Predictions of a model fitted to DFT for materials that may not exist (not first-principles results).

compound & space group & case & functional & result \\
\hline
Rb2Be2W2O7 & R3 & - & ML-DFT-r2SCAN & largest longitudinal d 2.1 pC/N \\
K$_{4}$OCl$_{2}$ & I4/mmm & - & ML-r2SCAN+rVV10 & predicted least direct gap slope with log volume -0.94 eV \\
Ba4Os2O9 & P-3m1 & at 300 K & ML-DFT-r2SCAN & median free path (heat carriers) 15.6 nm \\
V$_{3}$Na$_{9}$Rb$_{6}$P$_{2}$O$_{20}$ & P$\bar{1}$ & - & ML-DFT-r2SCAN & zero point energy 62.0 meV/atom \\
V$_{6}$InSe$_{8}$ & P$\bar{6}$ & - & ML-DFT-r2SCAN & least unscreened plasma energy over polarisations 0.37 eV \\
B$_{5}$H$_{2}$RuSCl$_{2}$ & P3 & - & ML-r2SCAN+rVV10 & gap slope with pressure -46 meV/GPa \\
K$_{2}$RbPa$_{3}$O$_{9}$ & P$\bar{1}$ & neutral oxygen vacancy (V$_{\mathrm{O}}$) & ML-DFT-r2SCAN & change of the net moment by a vacancy 0.028 μB \\
cadmium orthovanadate & R$\bar{3}$ & - & ML-DFT-r2SCAN & volume 13.3 Å³/atom \\